Machine-learning estimates, not calculations

Compound	Functional	Remark	Interface separation energy [J/m2]
P213 PtAl(110) on Fm-3m CeO2(110)	ML-predicted r2SCAN+rVV10	this method failed a lab check: work of separation	2.33
Pa-3 PdAs2(100) on P42/mnm TiO2(100)	ML-predicted r2SCAN+rVV10	this method failed a lab check: work of separation	0.44
I4/mmm Pa(101) on Fm-3m Co2FeAl(111)	ML-predicted r2SCAN+rVV10	-	5.8
trigonal BaMg2P2 (0001) covered by trigonal HfTe2 (0001)	ML-predicted r2SCAN+rVV10	this method failed a lab check: work of separation	0.47